Learned estimates of DFT results for possibly hypothetical materials (not first-principles results).

Task: estimate the ML-r²SCAN+U+rVV10 result for lithium yttrium tungstate(010) surface in P2/c.
Answer: specific surface energy 0.55 J/m2

Task: estimate the ML-GGA-PBEsol result for Ca3Bi4O9(203) surface in C2/m.
Answer: specific surface energy 0.40 J/m2

Task: estimate the ML-r2SCAN meta-GGA result for the (40-1) surface of Al14Cd5Te21SeS4 in C2/m.
Answer: specific surface energy 0.34 J/m2

Task: estimate the ML-GGA-PBEsol result for Al7H(0001) surface in R-3m.
Answer: specific surface energy 0.68 J/m2

Q: What does ML-r2SCAN meta-GGA give for SrMo2O4(101) surface in I41/acd?
A: The specific surface energy is 1.27 J/m2.

Task: estimate the ML-r²SCAN+rVV10 result for LiSi2N3(010) surface in Cmc21.
Answer: specific surface energy 2.25 J/m2

Task: estimate the ML-r2SCAN meta-GGA result for MgAl4Zr5N10(0001) surface in P3m1.
Answer: specific surface energy 1.57 J/m2

Q: What does ML-r2SCAN meta-GGA give for silver metagermanate(011) surface in P212121?
A: The specific surface energy is 0.69 J/m2.